{"formula": "O3SiSn", "sg": "C2", "xc": "ML-r2SCAN+rVV10 and r2SCAN", "binding energy E_pol of a hole polaron [meV]": 214}